Surrogate-model predictions for possibly hypothetical materials.

- IrPtAlGa (space group Pmmm): ML-r2SCAN 450 nm reflectance 44 %
- monoclinic Hf₅C₄S (space group C2/m): ML-r2SCAN 450 nm reflectance 36 %
- cubic V₆Si₃Tc₂Ge₃As₉ (space group Pm3̄m): ML-r2SCAN 450 nm reflectance 52 %
- cubic BAgLiAl (space group F4̄3m): ML-r2SCAN 450 nm reflectance 47 %
- LaVB4 (space group Cmmm): ML-r2SCAN 450 nm reflectance 47 %
- rhombohedral AlSiSnRh₃ (space group R3): ML-r2SCAN 450 nm reflectance 47 %
- orthorhombic SrRhSi₂ (space group Cmcm): ML-r2SCAN 450 nm reflectance 37 %
- tetragonal Sc₃Rh₇Al₄ (space group I4/mmm): ML-r2SCAN 450 nm reflectance 41 %
- hexagonal Sc₆ZnIn₂ (space group P6̄2m): ML-r2SCAN 450 nm reflectance 42 %
- orthorhombic SrIrZn₂ (space group Cmcm): ML-r2SCAN 450 nm reflectance 53 %
- orthorhombic RhPbTe₃ (space group Immm): ML-r2SCAN+rVV10 450 nm reflectance 54 %
- monoclinic Pu₃HfS₄ (space group P2/c): ML-r2SCAN 450 nm reflectance 35 %
- tetragonal La₄Zn₈Ga₂Ge₃Ir₃ (space group P4̄m2): ML-r2SCAN 450 nm reflectance 51 %
- rhombohedral Zr₁₈Zn₃As₃Ru₄Pt₂ (space group R3m): ML-r2SCAN 450 nm reflectance 51 %
- LaIn2 (space group Imma): ML-r2SCAN 450 nm reflectance 55 %
- tetragonal CoAu₂ (space group P4/mmm): ML-r2SCAN 450 nm reflectance 57 %
- orthorhombic BaTh₆Rh₅ (space group Immm): ML-r2SCAN 450 nm reflectance 48 %
- hexagonal TiAlB₄ (space group P6/mmm): ML-r2SCAN 450 nm reflectance 45 %
- orthorhombic Pd₅Au₆Zn (space group Cmmm): ML-r2SCAN 450 nm reflectance 52 %
- trigonal VAlB₃ (space group P3̄m1): ML-r2SCAN 450 nm reflectance 44 %
- tetragonal InGaGe₄C₂ (space group P4/mmm): ML-r2SCAN 450 nm reflectance 45 %
- tetragonal Ti₂SrGa₅ (space group I4/mmm): ML-r2SCAN 450 nm reflectance 54 %
- trigonal V₂W₄Zr₃ (space group P3̄m1): ML-r2SCAN 450 nm reflectance 54 %
- cubic CaY₆Se₈ (space group Fm3̄m): ML-r2SCAN+rVV10 450 nm reflectance 12 %
- monoclinic Zn₅In₆V (space group C2/m): ML-r2SCAN 450 nm reflectance 75 %
- orthorhombic Pr₄Pd₁₀Ga₂₁ (space group Pbca): ML-r2SCAN 450 nm reflectance 55 %
- NaTl2Se2 (space group I4/mmm): ML-r2SCAN 450 nm reflectance 31 %
- orthorhombic Y₂Pt₃Al₅ (space group Ibam): ML-r2SCAN 450 nm reflectance 41 %
- hexagonal MgInNi (space group P6₃mc): ML-r2SCAN 450 nm reflectance 56 %
- rhombohedral Sr₁₄In₂₃BiAu₁₅ (space group R3m): ML-r2SCAN 450 nm reflectance 56 %
- tetragonal Hf₁₂SnSb₂Au (space group I4/mmm): ML-r2SCAN 450 nm reflectance 48 %
- tetragonal Mn₃TaPt₁₂ (space group P4/mmm): ML-r2SCAN 450 nm reflectance 62 %